ML estimates for materials that may not exist (not first-principles results):

Within ML-r²SCAN+rVV10, CrMn3NaTe3S2 [I-4, no. 82] is found to have a hole mass of 2.38 m_e.

Within ML-DFT (r2SCAN), CoCaNF [R3m, no. 160] is found to have an electronic permittivity of 5.94.

Within ML-DFT (PBEsol), RbK3Si8 [P6/mmm] is found to have a predicted band gap of 0.00 eV.

MgGeMo2H4N6 [P3, no. 143] was studied in ML-r²SCAN+rVV10, where its formation energy equals -0.55 eV/atom.

Within ML-DFT (r2SCAN), the (010) surface of MgMnSb3 [Pbcm] is found to have a work function of 4.40 eV.

Within ML-DFT (r2SCAN), MoCa2BaP4 [Pmn21, no. 31] is found to have an electron effective mass of 1.48 m_e.

Within ML-r²SCAN+rVV10, non-crystalline Zr0.7Al0.13Hf0.11La0.06OxNy (N/(N+O) = 0.38) (remark: a learned potential made the glass) is found to have a density of 5.87 g/cm³.

Within ML-DFT (r2SCAN), the (01-12) face of AuBO3 [P3121, no. 152] is found to have an ionization potential of 7.31 eV.

non-crystalline Nb2O5-SnO2 (40 mol% SnO2, balance Nb2O5) was studied in ML-DFT (r2SCAN) (remark: a learned potential made the glass), where its static dielectric constant equals 19.9.

Ba3Se2O9 [P21] was studied in ML-hybrid DFT (HSE06), where its predicted band gap equals 4.89 eV.

The V_Se⁰ defect in AlIn6Bi4TlSe18 [Pm, no. 6] (Se-rich conditions) was studied in ML-HSE06+D3, where its formation energy equals 0.71 eV.

a Mo3Ga/ZnO(000-1) stack was studied in ML-r²SCAN with HSE06 band edges (remark: this method failed a lab check), where its electron barrier equals 0.06 eV.

Within ML-r²SCAN+rVV10 with HSE06 band edges, an orthorhombic HfSi2(010) contact to rhombohedral Bi2Te2Se(0001) (remark: this method failed a lab check) is found to have an electron barrier of -0.86 eV.

Within ML-r²SCAN+rVV10 with HSE06 band edges, the cubic Ca3BiN(100)/trigonal SnSe2(0001) interface is found to have a valence offset (film less substrate) of 1.32 eV.

AlF4 [P21/c] was studied in ML-PBEsol+U, where its electronic permittivity equals 2.14.

Within ML-r²SCAN and r²SCAN+rVV10, Al4C9S3N20 [P-62c] is found to have a static dielectric constant of 5.34.

B on Si's site in Si [Cmcm] was studied in ML-hybrid DFT (HSE06) (remark: further charges may be stable), where its transition level above valence band (0/-1) equals 0.03 eV.

Within ML-r²SCAN with HSE06 band edges, a CuAl/InGaP2(001) stack (remark: this method failed a lab check) is found to have an electron barrier of 0.77 eV.

Within ML-r²SCAN+rVV10, a two-layer HfNCl slab (remark: this method failed a lab check) is found to have a work of separation of 0.251 J/m².

palladium(II) sulfide (PdS) [I4/mmm, no. 139] was studied in ML-hybrid DFT (HSE06), where its predicted band gap equals 0.77 eV.

Within ML-DFT (r2SCAN), YRu2In2C [P-62c] is found to have a formation energy of -0.29 eV/atom.

InLa3O6 [Cmc21, no. 36] was studied in ML-r²SCAN+rVV10, averaged at 300 K, where its mean hole mass equals 4.0 mₑ.

Within ML-DFT (r2SCAN), Mg2Sn3O8 [C2/m] is found to have a static dielectric constant of 8.8.

The Si_Al defect in BiAl2P [I-42d, no. 122] was studied in an ML model of the study of a defect (r²SCAN+rVV10, against HSE06's band edges) (remark: further charges may be stable), where its defect's formation energy in mid-gap, under the growth that favours it equals 0.95 eV.

Within ML-DD-RSH-CAM, the Pr_Cd defect in cadmium(II) sulfide (CdS) [P63mc, no. 186] (remark: further charges may be stable; 4f levels left out) is found to have a transition level above valence band (+1/0) of 2.79 eV.

Within ML-HSE06+SOC, the junction between MgS and In0.625Al0.3125Ga0.0625P on GaAs(001) (remark: this method failed a lab check) is found to have an electron barrier from the first layer into the second of -0.27 eV.

the Pt3Tl/amorphous HfO2 interface was studied in ML-DFT (r2SCAN) (remark: a learned potential made the glass), where its unrelaxed work of separation equals 0.85 J/m².

Within an ML model of the study of a defect (r²SCAN, against HSE06's band edges), the Be_i defect in zinc tin trioxide (ZnSnO3) [R3c, no. 161] (remark: further charges may be stable) is found to have a defect's formation energy in mid-gap, under the growth that favours it of -1.05 eV.

Ag2TiC2O6 [R-3m, no. 166] was studied in ML-r²SCAN+rVV10, where its electron effective mass equals 1.34 m_e.

Within ML-r²SCAN+rVV10, the V_Ga⁰ defect in GaZnAuLi3As3 [C2221, no. 20] (Ga-rich conditions) is found to have a formation energy of 2.20 eV.

Within ML-r²SCAN+rVV10, cubic Co2MnSi(111)/cubic NdPt2(111), fit 3 (remark: this method failed a lab check) is found to have a work of separation of 3.83 J/m².

Within ML-DFT (r2SCAN), CaLaCu2 [Amm2] is found to have a formation energy of -0.11 eV/atom.